Surrogate-model predictions

formula; symmetry; case; theory; remark; result
CaF2; Fm-3m; S on F's site next to a vacancy of F; ML-predicted hybrid DFT (HSE06); shallow levels aren't counted; (0/-) charge transition level below the CBM 0.76 eV
indium gallium zinc oxide; #10; complex of In-site Na and O-site S, atomically ordered alloy; estimated hybrid DFT (HSE06); shallow levels aren't counted; (2+/0) charge transition level below the CBM 1.47 eV
beta-trisilicon tetranitride; -; complex of Si-site Ge and Si-site P; surrogate hybrid DFT (HSE06); shallow levels aren't counted; (+/-) charge transition level below the CBM 1.88 eV
alpha-quartz silicon(IV) oxide; #154; complex of Si-site Zn and interstitial C; ML-predicted hybrid DFT (HSE06); shallow levels aren't counted; donor ionization energy (+/0) 4.89 eV
α-Al2O3; R-3c; B on Al's site next to interstitial H; ML-estimated hybrid DFT (HSE06); shallow levels aren't counted; (2+/+) charge transition level below the CBM 7.92 eV
bixbyite diindium trioxide; -; complex of In-site Li and interstitial N; surrogate hybrid DFT (HSE06); shallow levels aren't counted; (0/-) charge transition level below the CBM 0.21 eV
monoclinic gallium sesquioxide; -; complex of Ga-site Ca and interstitial F; surrogate hybrid DFT (HSE06); shallow levels aren't counted; (-/2-) charge transition level below the CBM 2.39 eV
4H-carborundum; -; complex of C-site Be and C-site Ga; ML-predicted hybrid DFT (HSE06); shallow levels aren't counted; (-/2-) charge transition level below the CBM 1.16 eV
baddeleyite (zirconium(IV) oxide); -; complex of O-site As and Zr-site La; ML-predicted hybrid DFT (HSE06); shallow levels aren't counted; (4+/2+) charge transition level below the CBM 3.2 eV
bixbyite scandium sesquioxide; -; complex of Sc-site Nb and Sc-site Nb; ML-estimated hybrid DFT (HSE06); shallow levels aren't counted; donor ionization energy (+/0) 1.44 eV
rutile germanium(IV) oxide; -; complex of Ge-site Be and Ge-site Li; ML-hybrid DFT (HSE06); shallow levels aren't counted; (-/2-) charge transition level below the CBM 2.24 eV
zinc-blende indium monophosphide; -; complex of P-site S and interstitial N; ML-predicted hybrid DFT (HSE06); shallow levels aren't counted; donor ionization energy (+/0) 1.07 eV
wurtzite gallium mononitride; -; complex of interstitial Fe and interstitial vanadium; surrogate hybrid DFT (HSE06); shallow levels aren't counted; (3+/2+) charge transition level below the CBM 1.69 eV
m-hafnium(IV) oxide; -; complex of O-site P and interstitial Na; surrogate hybrid DFT (HSE06); shallow levels aren't counted; (0/2-) charge transition level below the CBM 0.1 eV
rhombohedral perovskite lanthanum aluminium oxide; -; complex of La-site B and La-site C; ML-predicted hybrid DFT (HSE06); shallow levels aren't counted; (-/3-) charge transition level below the CBM 1.2 eV
alpha-SnO; P4/nmm; As on Sn's site next to interstitial H; surrogate hybrid DFT (HSE06); shallow levels aren't counted; (2+/0) charge transition level below the CBM 0.54 eV